ordered Na0.5Li0.5F (Pnma, orthorhombic), temp. 300 K / ML-r²SCAN / isotopically pure lattice thermal conductivity: 2.70 W/(m K)
junction between GaAsSb (Sb content 56.25%) and ZnSTe (Te content 75%) on a (001) ZnTe substrate / ML-HSE06 + spin-orbit coupling (remark: this method failed a lab check) / electron barrier from the first layer into the second: 0.61 eV
NbGa3 on Si(001), with segregated Sb / ML-r2SCAN with HSE06 band edges (remark: this method failed a lab check) / electron barrier: 0.33 eV
HfNbN3 (Ibca), (111) surface / ML-r²SCAN / ionization energy: 5.64 eV